Surrogate-model predictions

[ML-predicted r²SCAN+rVV10] Ir2P(110)/Zr5Ge3(10-10) junction: work of separation = 4.46 J/m²
[ML-predicted r²SCAN+rVV10] Fm-3m Au(111) on Fm-3m Rb2TeCl6(111) (remark: this method failed a lab check: work of separation): work of separation = 0.36 J/m²
[ML-predicted r²SCAN+rVV10] F-43m CdTe(110) on Fddd Sc2Te3(001): work of separation = 0.36 J/m²
[ML-predicted r²SCAN+rVV10] Hf5Si3(0001)/Nb3Sn(111) junction: work of separation = 4.4 J/m²
[ML-predicted r²SCAN+rVV10] P4/mmm FePt(100) on P-3m1 NiTe2(0001): work of separation = 1.96 J/m²
[ML-predicted r²SCAN+rVV10] ZrRu(100)/Fe3O4(100) junction: work of separation = 3.61 J/m²
[ML-predicted r²SCAN+rVV10] Ce(001) deposited on YAlO3(100) (orthorhombic perovskite type) (remark: this method failed a lab check: a work of adhesion's change between two substrates): work of separation = 1.62 J/m²
[ML-predicted r²SCAN+rVV10] YCo5(10-10)/Cu2HgSiS4(010) junction (remark: this method failed a lab check: work of separation): work of separation = 1.74 J/m²
[ML-predicted r²SCAN+rVV10] Ni3Si(110)/wurtzite CuI(11-20) junction (remark: this method failed a lab check: work of separation): work of separation = 1.72 J/m²
[ML-predicted r²SCAN+rVV10] V2GaC(0001)/RbErS2(0001) junction (remark: this method failed a lab check: work of separation): work of separation = 0.39 J/m²
[ML-predicted r²SCAN+rVV10] CuS2(100)/Pd13Te3(100) junction: work of separation = 1.61 J/m²
[ML-predicted r²SCAN+rVV10] MoSi2(001)/Ca4Al6O13(100) junction (remark: this method failed a lab check: work of separation): work of separation = 0.98 J/m²
[ML-predicted r²SCAN+rVV10] I41/amd Sn(101) on P-62m SrAs(10-10) (remark: this method failed a lab check: work of separation): work of separation = 1.14 J/m²
[ML-predicted r²SCAN+rVV10] YRh2(100)/HfB12(100) junction: work of separation = 4.37 J/m²
[ML-predicted r²SCAN+rVV10] Pm-3m VTc(110) on Fm-3m BaTe(100) (remark: this method failed a lab check: work of separation): work of separation = 1.35 J/m²
[ML-predicted r²SCAN+rVV10] Ta2B(101)/MoN(10-11) junction: work of separation = 5.31 J/m²
[ML-predicted r²SCAN+rVV10] Pd(111) deposited on MoO2(010) (tugarinovite type) (remark: this method has passed no lab check, and failed one on pairs that react): work of separation = 1.31 J/m²
[ML-predicted r²SCAN+rVV10] Ag(110)/HoRh(100) junction: work of separation = 2.76 J/m²
[ML-predicted r²SCAN+rVV10] HfS2(0001)/cubic GeTe(111) junction: work of separation = 0.28 J/m²
[ML-predicted r²SCAN+rVV10] ZrSi2(021)/ScSi(010) junction: work of separation = 2.25 J/m²
[ML-predicted r²SCAN+rVV10] YZn(111)/Y5Ge3(0001) junction: work of separation = 2.52 J/m²
[ML-predicted r²SCAN+rVV10] NiAs(10-11)/Ti3Al(10-10) junction: work of separation = 3.97 J/m²
[ML-predicted r²SCAN+rVV10] Pr2O2Te(101)/Sr2TiO4(110) junction: work of separation = 0.82 J/m²
[ML-predicted r²SCAN+rVV10] HfO2(010) [Pbca]/Zn2PN3(100) junction: work of separation = 2.98 J/m²